According to ML-r2SCAN meta-GGA, MnFeCoGa in Pmmm has a plasma frequency of 4.26 eV.